Predictions of a model fitted to DFT for materials that may not exist:

ML-RPBE gives Sn<sub>3</sub>Mg<sub>4</sub>In<sub>4</sub> (121) (Immm, no. 71) a N adsorption energy (RPBE) of 0.3 eV. an ML model of the study of adsorption in HSE06+D4 (starting from r2SCAN's structures) predicts that Ag<sub>4</sub>B<sub>3</sub> (11-1) (C2/c, no. 15) has a ΔE<sub>ads</sub> of H (HSE06-D4) of -0.4 eV. ML-RPBE gives the (102) surface of TiNiP (Pnma) an E<sub>ads</sub> of CO (RPBE) of -1.5 eV. ML-RPBE predicts that PtTe<sub>2</sub> (001) (Amm2, no. 38) has a N adsorption energy (RPBE) of 2.4 eV. an ML model of the study of adsorption in HSE06 (starting from r2SCAN's structures) predicts that the (001) surface of Ag5P (C2/m) has a ΔE_H* (HSE06) of 0.1 eV. ML-RPBE predicts that LaScNi<sub>2</sub> (121) (Pnma, no. 62) has an E<sub>ads</sub> of NH<sub>2</sub> (RPBE) of -1.0 eV. an ML model of the study of adsorption in HSE06+D4 (starting from r2SCAN's structures) gives HfAlSi (001) (Cmcm, no. 63) a ΔE<sub>ads</sub> of H (HSE06-D4) of -0.5 eV. ML-RPBE gives Ni<sub>3</sub>Se<sub>8</sub> (0001) (R-3, no. 148) a H adsorption energy (RPBE) of 0.1 eV. ML-RPBE gives ZrNb<sub>2</sub>Mn<sub>3</sub> (0001) (R32, no. 155) a H adsorption energy (RPBE) of -0.8 eV. an ML model of the study of adsorption in HSE06+D4 (starting from r2SCAN's structures) gives In<sub>3</sub>SmN<sub>4</sub> (210) (Pmn2<sub>1</sub>, no. 31) a ΔE<sub>ads</sub> of H (HSE06-D4) of -1.3 eV. ML-RPBE gives the (001) surface of In3Sb (Imma) a H adsorption energy (RPBE) of 0.6 eV. ML-RPBE predicts that Zr<sub>6</sub>SiI<sub>12</sub> (10-11) (R-3, no. 148) has an O adsorption energy (RPBE) of -1.2 eV. ML-RPBE gives the (100) surface of Zr3AuO (Cmcm) an O adsorption energy (RPBE) of -2.9 eV. ML-DFT-r2SCAN predicts that Ca<sub>3</sub>Hf<sub>8</sub>Co<sub>4</sub>N<sub>14</sub> (11-1) (C2/m, no. 12) has a DFT-r2SCAN adsorption energy of atomic chlorine of -2.3 eV. an ML model of the study of adsorption in HSE06 (starting from r2SCAN's structures) predicts that ordered OsSe<sub>0.25</sub>S<sub>1.75</sub> (0001) (R3, no. 146) has an E<sub>ads</sub> of CO (HSE06) of -1.9 eV. an ML model of the study of adsorption in HSE06 (starting from r2SCAN's structures) predicts that Sc<sub>18</sub>Cu<sub>3</sub>Os<sub>2</sub>Se<sub>10</sub> (10-11) (P3, no. 143) has a ΔE_Cl* (HSE06) of -2.8 eV. ML-RPBE predicts that Cu<sub>20</sub>Sc<sub>3</sub>B<sub>6</sub> (111) (Fm-3m, no. 225) has an E<sub>ads</sub> of OOH (RPBE) of 2.4 eV. an ML model of the study of adsorption in HSE06 (starting from r2SCAN's structures) gives VPdHg (112) (Pnma, no. 62) a ΔE_H* (HSE06) of -0.5 eV. ML-DFT-r2SCAN predicts that MgLa<sub>7</sub>O<sub>2</sub> (112) (I4/mmm, no. 139) has an E<sub>ads</sub> of NH<sub>3</sub> (r2SCAN) of -1.0 eV. ML-RPBE gives the (113) surface of V2GaSn (P4/mmm) a H adsorption energy (RPBE) of -0.5 eV. an ML model of the study of adsorption in HSE06 (starting from r2SCAN's structures) gives TiCrRe<sub>2</sub> (210) (Fm-3m, no. 225) a ΔE_F* (HSE06) of -1.9 eV. an ML model of the study of adsorption in HSE06+D4 (starting from r2SCAN's structures) predicts that CuRuO<sub>4</sub> (100) (Cmmm, no. 65) has a ΔE<sub>ads</sub> of O (HSE06-D4) of 3.1 eV. ML-RPBE predicts that Cu<sub>2</sub>ZnSeS<sub>4</sub> (100) (I-4, no. 82) has a H adsorption energy (RPBE) of 0.0 eV. an ML model of the study of adsorption in HSE06+D4 (starting from r2SCAN's structures) predicts that Zr<sub>6</sub>SiWC<sub>6</sub> (11-20) (P3m1, no. 156) has a ΔE<sub>ads</sub> of H (HSE06-D4) of -1.2 eV.